To the reader: each result here is what a machine-learned model estimates the named functional would give, not a calculation or measurement. Some random noise has been added.

Within ML-DFT (r2SCAN), the interface segregation energy for one lithium atom in an interstitial position at the buried interface of La (fcc)-covered SiGe(001) (remark: an idealized interface) comes to -0.5 eV.
This section concerns the Mo_i defect at the junction of amorphous Ga2O3 and Si(001) (remark: an idealized interface; a learned potential made the glass), whose interfacial dopant segregation energy in ML-DFT (r2SCAN) is about -0.3 eV.
With the ML-DFT (r2SCAN) functional, the dopant segregation energy (best interface site relative to the semiconductor interior, negative if the interface is preferred) for an extra nickel atom between lattice sites at the interface of Ge(001) with an overlayer of Nb (remark: an idealized interface) works out to -1.7 eV.
Entry for an interstitial fluorine atom placed at the Ni2Ga3-on-Si(001) interface (remark: an idealized interface): ML-DFT (r2SCAN) bulk-to-interface transfer energy (dopant energy at the best interface site minus that in the semiconductor) = -1.38 eV.
At the ML-DFT (r2SCAN) level, the segregation energy for an interstitial manganese atom at the interface of Si(111) with an overlayer of TiGe2 (remark: an idealized interface) is -1.6 eV.
The short answer is that the ML-DFT (r2SCAN) interfacial dopant segregation energy for a single selenium atom replacing Si at the boundary between Si(111) and a film of ZrAs (remark: an idealized interface) is -1.2 eV.
With the ML-DFT (r2SCAN) functional, the best-site segregation energy for Pt7Cu on Si(110) with one nitrogen atom in an interstitial position at the interface (remark: an idealized interface) works out to -1.9 eV.
Applied to substitutional magnesium placed at the Ti5Ge3-on-Ge(001) interface (remark: an idealized interface), ML-DFT (r2SCAN) gives the minimum segregation energy (interface minus semiconductor interior, at the most favourable site) as about -1.32 eV.
Question: For an interstitial titanium atom at the V3Si/SiGe(001) interface (remark: an idealized interface), what is the interface segregation energy (lowest-energy interface site minus semiconductor bulk site) in ML-DFT (r2SCAN)? Answer: about -2.0 eV.
We consider aluminum substituting for Ge at the Ge(110) face beneath a layer of Mo3Ge (remark: an idealized interface), for which the ML-DFT (r2SCAN) best-site segregation energy is -0.82 eV.
In ML-DFT (r2SCAN), the segregation energy (minimum dopant energy over interface sites minus its energy within the semiconductor) associated with a single tantalum interstitial at an interface site in the LaZn5 (relaxed from COD 2233312)/Ge(001) stack (remark: an idealized interface) is -2.5 eV.
The ML-DFT (r2SCAN) result for the segregation energy (best interface site versus semiconductor bulk, negative values favour pile-up) of an interface between In (body-centred tetragonal) and Si(110) containing interstitial chromium (remark: an idealized interface) is about -0.72 eV.
Here the segregation energy (best interface site versus semiconductor bulk, negative values favour pile-up) for gallium substituting for Si sitting between the ZrMo2 (relaxed from COD 1522745) film and the Si(001) surface (remark: an idealized interface) is given by ML-DFT (r2SCAN) as about -1.0 eV.
For an interstitial iron atom in the interfacial region of NbCr2 (relaxed from COD 1524739)/Si(001) (remark: an idealized interface), the ML-DFT (r2SCAN) dopant segregation energy is about -2.9 eV.
